According to ML-hybrid DFT (HSE06), B$_{3}$Ga$_{3}$Ni$_{4}$O$_{13}$ in P$\bar{4}$3n, #218 has a predicted band gap E$_{g}$ of 4.68 eV. According to ML-DFT (r2SCAN), a (001)-oriented Be$_{3}$O$_{4}$Rb$_{2}$ surface in Ibam, #72 (from the bulk band edges) has an ionisation energy of 2.20 eV. According to ML-r2SCAN+U, BaCuF$_{6}$Sr in I4/m, #87 has a formation energy of -3.41 eV atom⁻¹. According to ML-DFT (r2SCAN), a neutral P vacancy in Zr6Bi2P in P-62m (P-rich) has an E$_{f}$ of 4.01 eV. At the ML-DFT (r2SCAN) level, MgNi2Ag3Au3F18 in P42nm shows a hole effective mass m$_{p}$* of 10.7 m0. According to ML-r2SCAN+rVV10, amorphous tantalum hafnium lutetium oxide (Hf/(Ta+Hf+Lu) = 0.44, Lu/(Ta+Hf+Lu) = 0.08) (remark: a learned potential made the glass) has a mass density (ρ) of 8.60 g/cm³. At the ML-DFT (r2SCAN) level, Al$_{10}$Ca$_{4}$Ni$_{2}$Ti$_{5}$ in P6$_{3}$/mcm, #193 shows a B$_{0}$ of 83 GPa. According to ML-HSE06 + SOC, the interface of In$_{0.0625}$Al$_{0.9375}$As$_{0.6875}$P$_{0.3125}$ with Al$_{x}$Ga$_{1-x}$As (x = 0.4375), coherently strained to (001)-oriented In$_{0.0125}$Al$_{0.9875}$As (remark: this method failed a lab check) has a ΔE$_{c}$ (second layer relative to the first layer) of 0.33 eV. At the ML-DFT (r2SCAN) level, Ta3Nb9Ge4S24 in P63/mcm shows an intraband plasma frequency of 1.30 eV. At the ML-r2SCAN+D3 level, amorphous As33Se67 (remark: a learned potential made the glass) shows a predicted band gap excluding tail states of 1.66 eV. According to ML-DFT (r2SCAN), Ta$_{2}$Co on an AlGaN$_{2}$(0001) substrate has an interface energy of 1.03 J m⁻². At the ML-r2SCAN+rVV10 level, Ga$_{3}$As metallic glass (remark: a learned potential made the glass) shows a ΔE$_{f}$ of -0.02 eV atom⁻¹. At the ML-DFT (r2SCAN) level, HK$_{3}$Po in Pm$\bar{3}$m, #221 (remark: without LO-TO splitting) shows a maximum zone-center phonon frequency (no LO-TO splitting) of 695 cm-1. At the ML-DFT (r2SCAN) level, a (010)-oriented AlCa$_{2}$O$_{5}$V surface in Ima2, #46 shows a surface energy γ of 1.48 J m⁻². At the ML-DFT (r2SCAN) level, a (001)-oriented Ba$_{2}$HgO$_{6}$Rh$_{2}$ surface in Pbca, #61 shows an ionisation energy of 3.27 eV. At the ML-HSE06, on the structure from r2SCAN level, Ga2Ti4O11 in P63/m shows a high-frequency dielectric constant (HSE06) of 4.51. At the ML-r2SCAN with HSE06 band edges level, interstitial O in Ca6HfO8 in Fm-3m (remark: further charges may be stable) shows a charge-state transition level (-1/0) referenced to the VBM of 3.51 eV. At the ML-hybrid DFT (HSE06) level, interstitial Ga in InGa6BSb8 in P-43m (remark: further charges may be stable) shows a charge-state transition level (0/+1) referenced to the VBM of 0.60 eV. At the ML-r2SCAN+rVV10 level, the 1L-h-BN/NbS$_{2}$ interface shows an unrelaxed work of adhesion of 0.29 J m⁻². According to ML-hybrid DFT (HSE06), Cr2CdMoF12 in Immm has a predicted band gap E$_{g}$ of 2.63 eV. According to ML-DFT (r2SCAN), CaO$_{2}$Zn in Pmm2, #25 has a hole effective mass m$_{p}$* of 1.73 m0. At the ML-G0W0 with spin-orbit coupling level, Ge$_{2}$Lu$_{2}$O$_{7}$ in Imma, #74 shows a predicted band gap E$_{g}$ of 5.57 eV. At the ML-HSE06 on a learned potential's paths level, migration of the O vacancy in CrNpO$_{6}$Sr in Pc, #7 (ion charge: -2, path: the easiest) shows an activation barrier for hopping of 0.46 eV. According to ML-DFT (r2SCAN), ZrO$_{2}$ with a CrRh overlayer (remark: a learned potential made the glass) has an unrelaxed W$_{sep}$ of 2.55 J m⁻². At the ML-r2SCAN+rVV10 level, the 1L-PtS$_{2}$/MoSi$_{2}$(110) interface shows an unrelaxed work of adhesion of 1.28 J m⁻². At the ML-DFT (r2SCAN) level, Gd$_{6}$MoO$_{12}$ in R$\bar{3}$, #148 shows a hole effective mass m$_{p}$* of 4.6 m0. At the ML-r2SCAN+rVV10 level, a-Se-Ga-In (19 at.% Ga and 5 at.% In, balance Se) (remark: a learned potential made the glass) shows a mass density (ρ) of 4.62 g/cm³. According to ML-r2SCAN+rVV10, monolayer BiOCl on TiSe2 has an unrelaxed work of adhesion of 0.22 J m⁻². According to ML-r2SCAN+rVV10, the arsenic–gallium anti-site defect pair in ordered GaAs$_{0.25}$P$_{0.75}$ in P$\bar{4}$3m, #215 (charge: 0) has a formation energy of a close antisite pair of 2.91 eV. At the ML-r2SCAN+D3 level, a-Se-As-Sb-Si (34 at.% As, 19 at.% Sb and 9 at.% Si, balance Se) (remark: a learned potential made the glass) shows a formation energy E$_{f}$ of -0.10 eV atom⁻¹. At the ML-hybrid DFT (HSE06) level, Cd$_{15}$PdTe$_{15}$ in Pmn2$_{1}$, #31 shows a predicted band gap E$_{g}$ of 1.07 eV. According to ML-r2SCAN+rVV10, the 1L-SnO/Al(100) interface has an unrelaxed work of adhesion of 0.51 J m⁻².